Surrogate-model predictions

compound; space group; system; theory; remark; result
bulk 2H-WS₂; -; Be diffusing interstitially, +2 charge state; ML-estimated DFT-r2SCAN; -; migration barrier 0.59 eV
fluorite-type CaF₂; -; Si diffusing interstitially, -2 charge state; ML-predicted DFT-HSE06; -; migration barrier 0.99 eV
w-AlN; -; complex of a vanadium interstitial and substitutional O on the N site; estimated DFT-HSE06; -; binding energy (positive if they attract) (O_N(-1) + vanadium_i(-1) → O_N–vanadium_i(-2)) 1.14 eV
beta-Ga₂O₃; C2/m, no. 12; Zn_Ga-Cd_Ga complex; ML-DFT-HSE06; -; binding energy (positive if they attract) (Cd_Ga(0) + Zn_Ga(0) → Cd_Ga–Zn_Ga(0)) 0.47 eV
SiC; F-43m; Y migration by the vacancy mechanism, 3C, on C's site, paired with a vacancy of C, charge +1; surrogate DFT-HSE06; -; migration barrier 6.26 eV
wurtzite GaN; P63mc; Hf on Ga's site next to Mn on Ga's site; ML-DFT-HSE06; shallow levels aren't counted; transition level above valence band (+1/0) 1.2 eV
α-Al₂O₃; -; V_O-Be_Al complex; ML-estimated DFT-HSE06; -; binding energy (positive if they attract) (Be_Al(0) + v_O(+2) → Be_Al–v_O(+2)) 1.25 eV
hexagonal BN; -; La diffusing interstitially, +3 charge state; ML-DFT-r2SCAN; -; migration barrier 0.8 eV
zinc-blende GaAs; -; complex of a vanadium interstitial and a vacancy on the As sublattice; ML-DFT-HSE06; -; binding energy (positive if they attract) (v_As(0) + vanadium_i(+1) → v_As–vanadium_i(+1)) 1.69 eV
rhombohedral YOF; -; N diffusing interstitially, +1 charge state; ML-DFT-HSE06; -; migration barrier 1.62 eV
diamond cubic Si; -; Nᵢ-V_Si complex; ML-estimated DFT-HSE06; -; binding energy (positive if they attract) (v_Si(-1) + N_i(0) → v_Si–N_i(-1)) 2.76 eV
monoclinic ZrO₂; -; Cuᵢ-S_O complex; ML-estimated DFT-HSE06; shallow levels aren't counted; transition level above valence band (+2/+1) 2.21 eV
HfO₂; Pca2₁, no. 29; Mnᵢ-Ti_Hf complex; ML-estimated DFT-HSE06; shallow levels aren't counted; transition level above valence band (+2/+1) 2.76 eV
ZrHfO₄; Pc, no. 7; Te_O-La_Zr complex, ordered arrangement of the alloy atoms; surrogate DFT-HSE06; -; binding energy (positive if they attract) (La_Zr(-1) + Te_O(+6) → La_Zr–Te_O(+5)) 1.5 eV
α-quartz GeO₂; -; diffusion of O-site Te via O vacancies, neutral; estimated DFT-r2SCAN; -; migration barrier 3.54 eV
ZnGaInO₄; P2/m, no. 10; Mnᵢ-Hf_Ga complex, ordered arrangement of the alloy atoms; surrogate DFT-HSE06; -; binding energy (positive if they attract) (Hf_Ga(+1) + Mn_i(0) → Hf_Ga–Mn_i(+1)) 0.19 eV